Machine-learning estimates, not calculations

TiAl (101)/ErAs (100) interface; ML-estimated r2SCAN+rVV10; ideal work of separation (W$_{sep}$): 1.9 J/m²
ZrSi$_{2}$ (001)/NbRu (101) interface; ML-estimated r2SCAN+rVV10; ideal work of separation (W$_{sep}$): 4.1 J/m²